The following values are all machine-learning estimates of the named functional's results, rather than calculations or measurements. Some random noise has been added.

With ML-HSE06 hybrid DFT, the binding energy E_b for neutral defects (energy cost of separating the pair) for Cl on Si's site next to interstitial Co in diamond cubic Si (Fd-3m) is about 2.03 eV.
ML-r2SCAN meta-GGA | As at a site normally held by Si placed at the lanthanum-on-SiGe (001) interface (remark: an idealized interface) | dopant segregation energy (best interface site relative to the semiconductor interior, negative if the interface is preferred) | -1.4 eV
The ML-HSE06 hybrid DFT result for the binding energy (cost of moving the two defects far apart, all species neutral) of a pair of adjacent defects in 1L-WSe₂ comprising Co occupying one W site and N on the Se sublattice is about 1.10 eV.
Turning to a film of niobium (110) on rock salt-structured lithium fluoride (110) with a sheet density of 1.2e15 Cl atoms per cm² at the interface (remark: this method failed a lab check: a work of adhesion's change between two substrates), the ML-r2SCAN+rVV10 interfacial work of separation amounts to about 0.3 J/m2.
The ML-r2SCAN+rVV10 result for the relaxed film-substrate work of separation of CuZn (110) bonded to K2NiF4-structured strontium orthotitanate (001) with 0.62 ML of F in between (remark: this method failed a lab check: a work of adhesion's change between two substrates) is about 1.33 J/m2.
Note that the ML-HSE06 hybrid DFT association energy (neutral defects, positive if bound) for a tin atom occupying a hafnium lattice site complexed with a tungsten atom occupying a hafnium lattice site in zircon-type hafnium(IV) silicate is 1.06 eV.
For a single Cl interstitial added to a cluster of four Sn substituted next to a vacancy in diamond cubic Si (Fd-3m) (remark: all defects neutral), the stepwise interstitial binding energy expected from ML-HSE06 hybrid DFT is about 1.74 eV.
The short answer is that the ML-r2SCAN meta-GGA segregation energy (final minus initial energy as the dopant leaves the semiconductor interior for the best interface site) for In on a host lattice site in the interfacial region of WNi₄ (relaxed from COD 1523560)/silicon (001) (remark: an idealized interface) is about -1.0 eV.
Within the ML-r2SCAN meta-GGA approximation, the segregation energy per atom (most stable interface position minus a position inside the semiconductor) for gadolinium on SiGe (110) with interstitial Ag at the interface (remark: an idealized interface) takes the value -4.9 eV.
We consider the Nb(In)–V(In) complex in bixbyite In2O3, for which the ML-HSE06 hybrid DFT binding energy (positive if they attract) (between neutral defects) is about 4.0 eV.
Question: For a dopant-vacancy complex of composition InMg2V in diamond-cubic Ge, what is the total binding energy (energy released on assembling the neutral cluster from isolated neutral defects) in ML-HSE06 hybrid DFT? Answer: about 3.5 eV.
Estimated bulk-to-interface segregation energy for the Li interstitial at the junction of Ho₂Si₂O₇ and silicon (001) (remark: an idealized interface; a learned potential made the glass) (ML-r2SCAN meta-GGA): -3.1 eV.
In ML-r2SCAN meta-GGA, the solute segregation energy (energy with the dopant at its preferred interface site less that with it in the semiconductor) associated with a substitutional C atom at the buried interface of rhodium silicide-covered silicon (001) (remark: an idealized interface) is -0.89 eV.
[ML-HSE06 hybrid DFT] The binding energy Eb (neutral defects, energy released on pairing) for the complex formed by the sodium interstitial and the manganese interstitial in Si-I is 0.8 eV.
What does ML-r2SCAN meta-GGA give for the segregation energy (energy change on moving the dopant from inside the semiconductor to its most stable interface site) of W at an interstitial site at the buried interface of Sc₅Si₃-covered germanium (001) (remark: an idealized interface)? -3.7 eV.
